# Surrogate-model predictions for materials that may not exist

We ran ML-r²SCAN on monoclinic As4Co8CuRu3Zn4 [C2/m, no. 12] and found that its cohesive energy is 3.93 eV per atom.
When KO(110) (Cmce) covered by NaCl(100) (Fm-3m) is calculated with ML-r²SCAN+rVV10 with HSE06 band edges, the conduction band offset (NaCl relative to KO) is -0.40 eV.